Output of a DFT surrogate for materials that may not exist (not simulated directly).

cubic CsNpRb₂S₆ (Fm-3m) by ML-r2SCAN+rVV10 => mh* 1.32 m_0
tetragonal MgNaSb (P4/nmm) by ML-r2SCAN+rVV10 => B0 30.8 GPa
tetragonal As₄CdGe₂Zn (I-4) by ML-r2SCANh => total (electronic + ionic) dielectric constant 15.1
orthorhombic BaS₄Se₂₁Sn₁₀Zn (Fdd2) by ML-r2SCAN+rVV10 => B0 27.7 GPa
monoclinic GeMn₄Te₄ (P2₁/c), (010) facet by ML-r2SCAN => valence band maximum below the vacuum level 5.02 eV
rhombohedral Al₂O₃ (0001) with a Bi₂Al₄O₉ (100) overlayer by ML-r2SCAN+rVV10 with HSE06 band edges => valence-band offset (Bi₂Al₄O₉ minus Al₂O₃) 0.68 eV
a-SiO₂/a-HfO₂ interface with Gd–Nd oxide interlayer (cation ratio 75:25) by ML-r2SCAN (remark: a learned potential made the glass; this method failed a lab check; the HfO2 is largely crystalline) => change in threshold voltage -0.485 V
Mg2GeTeSe2 (Imm2), (100) surface by ML-r2SCAN+rVV10 => valence band maximum below the vacuum level 5.21 eV
tetragonal Au₆CaCo₂Ga₃Pd (P4/mmm) by ML-r2SCAN => B0 117 GPa
monoclinic Bi₂₄Ga₇O₄₈Y (Cm) by ML-HSE06 with spin-orbit coupling => estimated VBM–CBM gap 3.12 eV
rhombohedral As₇InMg₃Ni₆Zr₆ (R-3m), (11-26) facet by ML-r2SCAN => workfunction 3.88 eV
amorphous zirconium-germanium-silicon (15 at.% Zr, 47 at.% Ge and 38 at.% Si) by ML-r2SCAN+rVV10 (remark: a learned potential made the glass) => mass density (ρ) 5.02 g/cc
trigonal Cs₅S₆Sc₂Te₆UY₃ (P3₂21) by ML-r2SCAN+rVV10 => average electron effective mass 5.4 m_0
a-SiO₂/a-HfO₂ interface with Pr–Ta oxide interlayer (cation ratio 50:50) by ML-r2SCAN (remark: a learned potential made the glass; this method failed a lab check; the HfO2 is largely crystalline) => change in threshold voltage -0.326 V
SnO (Pmn21), As on Sn's site by an ML model of the study of a defect (r2SCAN+rVV10, against HSE06's band edges) (remark: further charges may be stable) => ΔEf of the defect at midgap under optimal growth conditions for its formation 1.39 eV
tetragonal Al₂CdTi (I-4m2), (112) facet by ML-LDA => workfunction 4.44 eV
orthorhombic F₅HfRb (Cmce), point defect Nb_Hf by ML-HSE06 (remark: further charges may be stable) => (0/-) defect level above the top of the valence band 7.18 eV
wurtz-stannite Cu₂MgS₄Si, point defect Al_Mg by ML-DD-RSH-CAM (remark: further charges may be stable) => (0/-) defect level above the top of the valence band 3.39 eV
R-3m GeSb2Te4(0001) on P3121 AlPO4(10-10) by ML-r2SCAN+rVV10 with HSE06 band edges => valence-band offset (GeSb₂Te₄ minus AlPO₄) 5.85 eV
amorphous Si₁₁.₄Al₁₀.₁Nb₈.₁Zr₄O₆₆.₃ by ML-r2SCAN+rVV10 (remark: a learned potential made the glass) => mass density (ρ) 3.41 g/cc
tetragonal AgGa₂NaSe₄ (I-4) by ML-DD-r2SCANH with spin-orbit coupling => estimated VBM–CBM gap 2.40 eV
rhombohedral GeSc₂Te₄ (R-3m) by ML-r2SCAN+rVV10 (remark: without LO-TO splitting) => highest Γ-point phonon frequency 248 1/cm
amorphous Al₃₄.₉La₆.₆O₅₀.₉N₇.₆ by ML-r2SCAN with HSE06's shift (remark: a learned potential made the glass; this method failed a lab check) => estimated band gap energy by the Tauc method 5.27 eV
CaF₂ (110) with a CuGaSe₂ (110) overlayer, fit 3 by ML-r2SCAN+rVV10 with HSE06 band edges => valence-band offset (CuGaSe₂ minus CaF₂) 5.32 eV